ML-r²SCAN+rVV10 predicts that RaZnF in Pnma, orthorhombic has a maximum ρλ over the transport axes of 187 ×10⁻¹⁶ Ω m².